Machine-learning estimates, not calculations

Within ML-predicted HSE06, As migration by the vacancy mechanism in Si in Fd-3m (diamond-cubic, on Si's site, paired with a vacancy of Si, charge +1) is found to have a kinetic barrier to long-range diffusion of 1.15 eV.

Pt_i [+2] in rhombohedral LaAlO3 was studied in ML-predicted r2SCAN, where its long-range migration barrier equals 2.51 eV.